formula, symmetry, case, functional, remark, result
ZrSi(001) [Cmcm]/GdTaO4(001) [P2/c] interface, -, -, ML-r2SCAN+rVV10 with HSE06 band edges, this method failed a lab check; 4f levels left out, n-type Schottky barrier 1.02 eV
CaMg3SiN4, I41/a, -, ML-r2SCAN meta-GGA, -, bulk modulus B 129 GPa
InMnAsO6, P-31c, "point defect Vac_O^{×}, O-rich conditions", ML-HSE06 hybrid DFT, -, energy of formation 3.46 eV
Cr4Si3, I4/mmm, -, ML-DFT (PBEsol), -, intrinsic resistivity at 300 K 66 μΩ-cm